Predictions of a model fitted to DFT for materials that may not exist (not first-principles results):

With ML-r2SCAN and r2SCAN+rVV10, we obtain for Sc2BeGeBi6S15 in P3_221, #154 an ε∞ of 9.2.